Rough figures, taken from calculations and perturbed at random.

For diffusion of the S_O-v_O complex in rock-salt MgO (q = +2), the approximate r2SCAN meta-GGA highest saddle-point energy for solute jumps is about 2.21 eV.
At the approximate HSE06 hybrid DFT level, the highest saddle-point energy for solute jumps for diffusion of the Zn_Ga-v_Ga complex in zinc-blende GaAs (q = -4) (remark: The guest and the vacancy have formal charges of one sign, so they may repel, and be kept together only by the definition) is about 1.42 eV.
Density functional theory with approximate r2SCAN meta-GGA puts the highest saddle-point energy for solute jumps for O migration by the vacancy mechanism in YF3 (Pnma, orthorhombic, on F's site, paired with a vacancy of F, charge 0) at about 0.23 eV.
For diffusion of the W_Mo-v_Mo complex in bcc Mo, the highest saddle-point energy for solute jumps at the approximate r2SCAN meta-GGA level of theory is 1.9 eV.
In the approximate r2SCAN meta-GGA description of diffusion of the Mn_Au-v_Au complex in fcc Au, the highest saddle-point energy for solute jumps is 0.2 eV.
The short answer is that the approximate r2SCAN meta-GGA highest saddle-point energy for solute jumps for diffusion of the Cl_O-v_O complex in bixbyite Sc2O3 (q = +1) (remark: At the lowest form or the saddle a carrier is only weakly bound, and spreads over much of the supercell) is about 1.5 eV.
When O migration by the vacancy mechanism in GaN (P63mc, wurtzite, on N's site, paired with a vacancy of N, charge +2) (remark: The guest and the vacancy have formal charges of one sign, so they may repel, and be kept together only by the definition) is treated with approximate r2SCAN meta-GGA, the highest saddle-point energy for solute jumps is 3.31 eV.
The approximate HSE06 hybrid DFT result for the highest saddle-point energy for solute jumps of diffusion of the Sb_Si-v_Si complex in 4H-SiC (q = -2, unpaired electrons: 1) is 1.6 eV.
This section concerns diffusion of the N_Se-v_Se complex in bulk 2H-WSe2 (q = -1), whose highest saddle-point energy for solute jumps in approximate r2SCAN meta-GGA is 2.82 eV.
The approximate HSE06 hybrid DFT prediction for the highest saddle-point energy for solute jumps of diffusion of the Se_S-v_S complex in zinc-blende ZnS (q = 0) (remark: The r2SCAN search in 64 sites also met a path whose top is at only about 2.9 eV; The lowest form's or the saddle's largest moves, in the smaller cell and then in HSE06, add up to over 0.8 Å, so HSE06's value is less sure) is about 2.49 eV.
For diffusion of the Se_P-v_P complex in zinc-blende InP (q = 0), the highest saddle-point energy for solute jumps expected from approximate r2SCAN meta-GGA is 1.63 eV.
Evaluating the highest saddle-point energy for solute jumps for diffusion of the Sb_Si-v_Si complex in 4H-SiC (q = +1, unpaired electrons: 2) with approximate r2SCAN meta-GGA gives 4.87 eV.
Result for diffusion of the Au_Al-v_Al complex in fcc Al, approximate r2SCAN meta-GGA level, highest saddle-point energy for solute jumps: about 1.05 eV.
Approximate HSE06 hybrid DFT puts the highest saddle-point energy for solute jumps for diffusion of the Zn_Ca-v_Ca complex in fluorite-type CaF2 (q = -2) at about 1.17 eV.
The table lists the approximate r2SCAN meta-GGA highest saddle-point energy for solute jumps for Sn migration by the vacancy mechanism in TiO2 (P42/mnm, rutile, on Ti's site, paired with a vacancy of Ti, charge -4) as about 2.35 eV.
When Na migration by the vacancy mechanism in ZnS (F-43m, zinc-blende, on Zn's site, paired with a vacancy of Zn, charge -3) (remark: The guest and the vacancy have formal charges of one sign, so they may repel, and be kept together only by the definition; In r2SCAN a form with the empty site further from the guest, or the host further rearranged, lies up to 0.3 eV below the lowest compact form; The r2SCAN search in 216 sites also met a path whose top is at only about 0.9 eV) is treated with approximate r2SCAN meta-GGA, the highest saddle-point energy for solute jumps is 0.36 eV.
